Approximate values from a learned model for known or invented materials (not simulated directly)

At the ML-r2SCAN+rVV10 level, CuZn(110) in contact with Pt2Si(112) (remark: this method failed a lab check) shows a reversible work per unit area to separate the interface into two free surfaces of 2.97 J m-2.
At the ML-r2SCAN+rVV10 level, CoAl(110) in contact with Na2O(111) (remark: this method failed a lab check) shows a reversible work per unit area to separate the interface into two free surfaces of 0.55 J m-2.
At the ML-r2SCAN+rVV10 level, In(101) in contact with MoB(112) (remark: this method failed a lab check) shows a reversible work per unit area to separate the interface into two free surfaces of 2.06 J m-2.
According to ML-r2SCAN+rVV10, Cu(111) on B2O3(01−11) (trigonal boria structure) (remark: this method failed a lab check) has a reversible work per unit area to separate the interface into two free surfaces of 0.36 J m-2.
At the ML-r2SCAN+rVV10 level, Au(001) in contact with SrO(001) (remark: this method failed a lab check) shows a reversible work per unit area to separate the interface into two free surfaces of 0.91 J m-2.
At the ML-r2SCAN+rVV10 level, Al3Sc(111) on B-ended AlB2(0001) (aluminium diboride structure) (remark: this method failed a lab check) shows a reversible work per unit area to separate the interface into two free surfaces of 2.91 J m-2.
At the ML-r2SCAN+rVV10 level, Sb(0001) in contact with RhSi(001) (remark: this method failed a lab check) shows a reversible work per unit area to separate the interface into two free surfaces of 0.97 J m-2.
At the ML-r2SCAN+rVV10 level, K(110) in contact with SrF2(111) (remark: this method failed a lab check) shows a reversible work per unit area to separate the interface into two free surfaces of 0.19 J m-2.
According to ML-r2SCAN+rVV10, Pd(111) on Ca-ended CaTiO3(010) (orthorhombic perovskite structure) (remark: this method failed a lab check) has a reversible work per unit area to separate the interface into two free surfaces of 1.15 J m-2.
At the ML-r2SCAN+rVV10 level, Ce(001) in contact with PbWO4(001) (remark: this method failed a lab check) shows a reversible work per unit area to separate the interface into two free surfaces of 1.88 J m-2.
At the ML-r2SCAN+rVV10 level, Rh(001) in contact with LiAlO2(100) (remark: this method failed a lab check) shows a reversible work per unit area to separate the interface into two free surfaces of 0.87 J m-2.
According to ML-r2SCAN+rVV10, K(110) in contact with Sr-terminated SrMoO3(001) (remark: this method failed a lab check) has a reversible work per unit area to separate the interface into two free surfaces of 0.45 J m-2.
According to ML-r2SCAN+rVV10, Pt(111) in contact with TaSi2(11−21) (remark: this method failed a lab check) has a reversible work per unit area to separate the interface into two free surfaces of 4.80 J m-2.
According to ML-r2SCAN+rVV10, Cu3Au(111) in contact with Li2SiO3(100) (remark: this method failed a lab check) has a reversible work per unit area to separate the interface into two free surfaces of 0.51 J m-2.
At the ML-r2SCAN+rVV10 level, W(110) in contact with B-terminated YB2(0001) (remark: this method failed a lab check) shows a reversible work per unit area to separate the interface into two free surfaces of 6.34 J m-2.
According to ML-r2SCAN+rVV10, Cu3Au(111) on HfO2(−111) (baddeleyite structure) (remark: this method failed a lab check) has a reversible work per unit area to separate the interface into two free surfaces of 0.94 J m-2.
According to ML-r2SCAN+rVV10, Sc(0001) on NbC(001) (rock salt structure) (remark: this method failed a lab check) has a reversible work per unit area to separate the interface into two free surfaces of 3.31 J m-2.
At the ML-r2SCAN+rVV10 level, Sn(100) in contact with Al-terminated Ti2AlC(0001) (remark: this method failed a lab check) shows a reversible work per unit area to separate the interface into two free surfaces of 1.46 J m-2.
According to ML-r2SCAN+rVV10, Ir(111) in contact with MoO2(100) (remark: this method failed a lab check) has a reversible work per unit area to separate the interface into two free surfaces of 1.89 J m-2.
According to ML-r2SCAN+rVV10, Cu(001) in contact with MoSi-terminated Mo3Si(001) (remark: this method failed a lab check) has a reversible work per unit area to separate the interface into two free surfaces of 3.51 J m-2.
At the ML-r2SCAN+rVV10 level, Ir(111) in contact with HfC(110) (remark: this method failed a lab check) shows a reversible work per unit area to separate the interface into two free surfaces of 5.10 J m-2.
At the ML-r2SCAN+rVV10 level, CuPd(110) in contact with YPO4(100) (remark: this method failed a lab check) shows a reversible work per unit area to separate the interface into two free surfaces of 0.85 J m-2.
According to ML-r2SCAN+rVV10, Mo(110) in contact with B-terminated W2B(001) (remark: this method failed a lab check) has a reversible work per unit area to separate the interface into two free surfaces of 5.43 J m-2.
At the ML-r2SCAN+rVV10 level, AgMg(110) in contact with LaScO3(100) (remark: this method failed a lab check) shows a reversible work per unit area to separate the interface into two free surfaces of 1.21 J m-2.
According to ML-r2SCAN+rVV10, Pt(111) in contact with Mo2C(111) (remark: this method failed a lab check) has a reversible work per unit area to separate the interface into two free surfaces of 4.08 J m-2.
According to ML-r2SCAN+rVV10, Ru(0001) in contact with Si-terminated CoSi(111) (remark: this method failed a lab check) has a reversible work per unit area to separate the interface into two free surfaces of 4.33 J m-2.
According to ML-r2SCAN+rVV10, Rh(111) in contact with GaPO4(01−12) (remark: this method failed a lab check) has a reversible work per unit area to separate the interface into two free surfaces of 1.13 J m-2.
According to ML-r2SCAN+rVV10, Ag(111) in contact with LaOCl(001) (remark: this method failed a lab check) has a reversible work per unit area to separate the interface into two free surfaces of 0.40 J m-2.
At the ML-r2SCAN+rVV10 level, CoAl(110) in contact with SrF2(110) (remark: this method failed a lab check) shows a reversible work per unit area to separate the interface into two free surfaces of 0.48 J m-2.
According to ML-r2SCAN+rVV10, Cu(111) on NaTaO3(010) (orthorhombic perovskite structure) (remark: this method failed a lab check) has a reversible work per unit area to separate the interface into two free surfaces of 0.61 J m-2.
According to ML-r2SCAN+rVV10, Pt3Sn(111) in contact with ZnF2(100) (remark: this method failed a lab check) has a reversible work per unit area to separate the interface into two free surfaces of 0.49 J m-2.
According to ML-r2SCAN+rVV10, Pb(001) in contact with KCl(001) (remark: this method failed a lab check) has a reversible work per unit area to separate the interface into two free surfaces of 0.21 J m-2.